ZnInAlTiN4 [Pc], (010) surface; ML-r2SCAN meta-GGA; ionization potential (IP) 5.20 eV
Ca2Ba3Si2N6 [C2/c], (11-1) face; ML-r2SCAN meta-GGA; ionization potential (IP) 1.86 eV